# Learned estimates of DFT results for materials that may not exist (not calculations)

Formula, Space group, Functional, Energy of formation [eV/atom]
CoLu2ZrO6, P-1, ML-r2SCAN+U, -3.33
triclinic Ti8Al13Ge7, "P1, #1", ML-r²SCAN, -0.40